ML-r2SCAN+rVV10 predicts that In₄HfSe₂S₆ (No. 160) has a modulus of rigidity (G) of 22.3 GPa. ML-r2SCAN+U predicts that the (102) surface of MnCr2F8 (I-42m) (from the bulk band edges) has an ionization potential of 7.43 eV. ML-DD-RSH-CAM gives Nb_As in CaBAsO₅ (No. 144) (remark: further charges may be stable) a (0/+1) thermodynamic transition level above the valence band edge of 2.69 eV. ML-DFT-PBEsol predicts that TaRh₂Pt (No. 132) has a bulk elastic modulus of 297 GPa. ML-r2SCAN with hybrid band edges predicts that a 1L-MoTe₂ channel with an a-Pr₂O₃ dielectric (remark: a learned potential made the glass; this method failed a lab check; 4f levels left out) has a conduction band offset Ec(insulator) − Ec(semiconductor) of 2.92 eV. ML-r2SCAN+rVV10 with HSE06 band edges gives SrGa₄(101) on LaGaO₃(001), fit 2 (remark: this method failed a lab check) an electron Schottky barrier of 1.69 eV. ML-DFT-r2SCAN predicts that monoclinic LiErO₂ has an isotopically pure average lattice thermal conductivity at room temperature (r2SCAN, BTE) of 6.0 W/(m K). ML-DFT-r2SCAN gives SrNi₂As₂ (No. 139) an intrinsic resistivity at 300 K of 39.2 uOhm cm.